LiCu(IO₃)₃ (P1̄, no. 2)
functional: ML-r2SCAN meta-GGA
hole mass: 17 mₑ

FeH22C34N6 (Pnnm)
functional: ML-r2SCAN meta-GGA
hole mass: 5 mₑ

KCuAsO4 (I-4)
functional: ML-r2SCAN meta-GGA
hole mass: 9 mₑ

MgNiO₂ (R3̄m, no. 166)
functional: ML-HSE06 with spin-orbit coupling where it matters, averaged at 300 K, over all directions
⟨mh*⟩ (HSE06): 2.0 mₑ

K₃BiO₃ (P2₁3, no. 198)
functional: ML-r2SCAN meta-GGA
hole mass: 21 mₑ

CsFe₃V₂O₁₀ (R3, no. 146)
functional: ML-r2SCAN+U
hole mass: 7 mₑ

Cs₈CdRu₃F₂₂ (C2/m, no. 12)
functional: ML-r2SCAN meta-GGA
hole mass: 48 mₑ

Tl₂FeNpO₈ (Cmmm, no. 65)
functional: ML-r2SCAN meta-GGA
hole mass: 2.2 mₑ

Ca3CrN4 (Pmn21)
functional: ML-r2SCAN meta-GGA
hole mass: 2.6 mₑ

C₇H₆HgI₂N₂ (P3m1, no. 156)
functional: ML-r2SCAN+rVV10
hole mass: 1.8 mₑ

CsScF4 (P-62m)
functional: ML-r2SCAN meta-GGA
hole mass: 14 mₑ

Ba2Ir3O8 (C2/m)
functional: ML-r2SCAN meta-GGA
hole mass: 3 mₑ

RbGd(SO₄)₂·H₂O (P2₁/c, no. 14)
functional: ML-r2SCAN meta-GGA
hole mass: 23 mₑ

K₃ScNp₂Te₆ (C2/m, no. 12)
functional: ML-r2SCAN+rVV10
hole mass: 1.0 mₑ

SrAl2ThO6 (R32)
functional: ML-r2SCAN meta-GGA
hole mass: 1.9 mₑ

CaSbVO5 (Pbca)
functional: ML-r2SCAN meta-GGA
hole mass: 6 mₑ

O7H6N2S3 (C2221)
functional: ML-r2SCAN+rVV10
hole mass: 10 mₑ

Na₃Ca₄Nb₂PtO₁₃ (C222, no. 21)
functional: ML-r2SCAN meta-GGA
hole mass: 10 mₑ

LiCaRhF₆ (P4₂nm, no. 102)
functional: ML-r2SCAN+U
hole mass: 22 mₑ

HgC3NH4Br2 (P-1)
functional: ML-r2SCAN+rVV10
hole mass: 2.3 mₑ

Na₂Ca₂BiP₂S₁₀ (P2₁, no. 4)
functional: ML-r2SCAN meta-GGA
hole mass: 5 mₑ

O₁₄H₁₈Ag₂Br₄N₂ (P1̄, no. 2)
functional: ML-r2SCAN+rVV10
hole mass: 10 mₑ

K₂Ce₃YTl₄SiS₁₂ (P1̄, no. 2)
functional: ML-r2SCAN+rVV10
hole mass: 17 mₑ

TaAs2O7 (P21/c)
functional: ML-r2SCAN meta-GGA
hole mass: 7 mₑ